Every entry in this file is a machine-learned estimate of what the listed functional would return, not a calculated or measured result. Some random noise has been added.

For the nearest-neighbour pair of a single Li adatom and substitutional H on the Se site in monolayer MoSe2, the ML-predicted HSE06 neutral binding energy (referenced to the two isolated neutral defects, positive if pairing is favoured) is 1.7 eV.
For a single Fe interstitial directly beside the Sn_Zr substitutional defect in zircon, ZrSiO4, the ML-predicted HSE06 neutral binding energy (referenced to the two isolated neutral defects, positive if pairing is favoured) is about 0.7 eV.
Modelling a single Pt atom replacing Y and Te occupying one O site side by side in Y2O3 (remark: all defects neutral) with ML-predicted HSE06, one finds that the defect-pair binding energy is 2.84 eV.
For the Sb-on-O substitution and Pd at a site normally held by La in adjacent positions in the La2O3 lattice, the pair binding energy (energy of the isolated neutral defects minus that of the neutral pair) at the ML-predicted HSE06 level of theory is 2.69 eV.
This section concerns a complex of the Hf_Ga substitutional defect and the C interstitial at nearest-neighbour separation in wurtzite GaN, whose binding energy (energy released when two neutral defects form a neutral pair) in ML-predicted HSE06 is 1.7 eV.
